Estimated by a model fitted to DFT

With ML-r²SCAN+rVV10, we obtain for the Sn(101) [I4_1/amd]/Bi2O2Se(101) [I4/mmm] interface (remark: this method failed a lab check: work of separation) a work of separation W_sep of 0.62 J/m2.

Calculations on the PrOCl(001) [P4/nmm]/Cu2ZnGeSe4(001) [I-42m] interface with ML-r²SCAN+rVV10 yield a work of separation W_sep of 0.45 J/m2.

With ML-r²SCAN+rVV10, we obtain for the rock salt-type TaN(001)–Pb(111) interface (remark: this method has passed no lab check, and failed one on pairs that react) a work of separation W_sep of 1.17 J/m2.

With ML-r²SCAN+rVV10, we obtain for the CoPt(101) [P4/mmm]/Co2AlSi2(11-20) [P-3m1] interface a work of separation W_sep of 3.7 J/m2.

Calculations on the PtCoO2(11−20)–Ti(0001) interface with ML-r²SCAN+rVV10 (remark: this method has passed no lab check, and failed one on pairs that react) yield a work of separation W_sep of 5.2 J/m2.

Calculations on the HfMo2(100) [Fd-3m]/NaF(100) [Fm-3m] interface with ML-r²SCAN+rVV10 (remark: this method failed a lab check: work of separation) yield a work of separation W_sep of 0.86 J/m2.

With ML-r²SCAN+rVV10, we obtain for the SrHg(110) [Pm-3m]/K2SiF6(111) [Fm-3m] interface (remark: this method failed a lab check: work of separation) a work of separation W_sep of 0.29 J/m2.

Calculations on the Ta2Ni(211) [I4/mcm]/RbSmO2(10-14) [R-3m] interface with ML-r²SCAN+rVV10 (remark: this method failed a lab check: work of separation) yield a work of separation W_sep of 1.54 J/m2.

With ML-r²SCAN+rVV10, we obtain for the CdZnTe2(001) [P-4m2] [zincblende (100)]/TiO2(100) [P4_2/mnm] interface a work of separation W_sep of 0.42 J/m2.

Calculations on the NbRu(110) [P4/mmm]/Cu3Al(021) [Pmmn] interface with ML-r²SCAN+rVV10 yield a work of separation W_sep of 3.95 J/m2.

With ML-r²SCAN+rVV10, we obtain for the Na(110) [Im-3m]/KF(100) [Fm-3m] interface (remark: this method failed a lab check: work of separation) a work of separation W_sep of 0.17 J/m2.

Calculations on the Cr(110) [Im-3m]/ScAlO3(110) [Pnma] interface with ML-r²SCAN+rVV10 (remark: this method failed a lab check: work of separation) yield a work of separation W_sep of 2 J/m2.

Calculations on the Cu3Au(100) [Pm-3m]/LaZn5(10-10) [P6/mmm] interface with ML-r²SCAN+rVV10 yield a work of separation W_sep of 3.03 J/m2.

Calculations on P6/mmm NbAu2(10-11) on Fd-3m NdPt2(110) with ML-r²SCAN+rVV10 yield a work of separation W_sep of 3.17 J/m2.

With ML-r²SCAN+rVV10, we obtain for the LaCuOSe(102) [P4/nmm]/BiOI(001) [P4/nmm] interface a work of separation W_sep of 0.46 J/m2.

With ML-r²SCAN+rVV10, we obtain for the YSb(100) [Fm-3m]/Ta2Ni(211) [I4/mcm] interface a work of separation W_sep of 2.55 J/m2.

Calculations on the ZrO2(101) [P4_2/nmc]/ZrGeO4(112) [I4_1/a] interface with ML-r²SCAN+rVV10 yield a work of separation W_sep of 2.86 J/m2.

With ML-r²SCAN+rVV10, we obtain for the Hf3AlN(010) [Cmcm]/Sn(110) [I4_1/amd] interface a work of separation W_sep of 2.94 J/m2.

Calculations on P63/mmc MnAs(10-10) on R-3m PdCoO2(01-15) with ML-r²SCAN+rVV10 yield a work of separation W_sep of 1.9 J/m2.

With ML-r²SCAN+rVV10, we obtain for the SrPd2(111) [Fd-3m]/Ta4AlC3(0001) [P6_3/mmc] interface a work of separation W_sep of 2.6 J/m2.

With ML-r²SCAN+rVV10, we obtain for the TiAlN2(110) [P4/mmm] [rock salt (100)]/LiTl(110) [Pm-3m] interface a work of separation W_sep of 0.88 J/m2.

Calculations on the YTaO4(010) [P2/c]/ScAlO3(001) [Pnma] interface with ML-r²SCAN+rVV10 yield a work of separation W_sep of 1.56 J/m2.

Calculations on the In(001) [I4/mmm]/YCuS2(100) [Pnma] interface with ML-r²SCAN+rVV10 (remark: this method failed a lab check: work of separation) yield a work of separation W_sep of 0.48 J/m2.

With ML-r²SCAN+rVV10, we obtain for I4/mmm WSi2(110) on P63/mmc InSe(0001) (remark: this method failed a lab check: work of separation) a work of separation W_sep of 0.69 J/m2.